A fitted model's guesses (not simulated directly)

Si<sub>2</sub>N<sub>2</sub>O(110) (sinoite type)/Ta(110) interface by ML-r2SCAN+rVV10 with HSE06 band edges -> E<sub>c</sub> − E<sub>F</sub> at the interface 3.62 eV
La-terminated La<sub>2</sub>SiO<sub>5</sub>(010) (X1 oxyorthosilicate type)/Pt<sub>3</sub>Sn(111) interface by ML-r2SCAN+rVV10 with HSE06 band edges -> E<sub>c</sub> − E<sub>F</sub> at the interface 3.12 eV
Ce(001) on CaF2(110) (fluorite structure) by ML-r2SCAN+rVV10 with HSE06 band edges -> E<sub>c</sub> − E<sub>F</sub> at the interface 2.33 eV
ThO<sub>2</sub>(110) (fluorite type)/Sn(100) interface by ML-r2SCAN+rVV10 with HSE06 band edges -> E<sub>c</sub> − E<sub>F</sub> at the interface 2.66 eV
LaAlO<sub>3</sub>(10−14) (rhombohedral perovskite type)/Sn(100) interface by ML-r2SCAN+rVV10 with HSE06 band edges -> E<sub>c</sub> − E<sub>F</sub> at the interface 1.38 eV
Pd(111) on Si3N4(10−10) (α-silicon nitride structure) by ML-r2SCAN+rVV10 with HSE06 band edges -> E<sub>c</sub> − E<sub>F</sub> at the interface 4.43 eV
Sr-terminated SrHfO<sub>3</sub>(010) (orthorhombic perovskite type)/AgMg(110) interface by ML-r2SCAN+rVV10 with HSE06 band edges -> E<sub>c</sub> − E<sub>F</sub> at the interface 2.19 eV
Si<sub>2</sub>N<sub>2</sub>O(010) (sinoite type)/Co(0001) interface by ML-r2SCAN+rVV10 with HSE06 band edges -> E<sub>c</sub> − E<sub>F</sub> at the interface 4.12 eV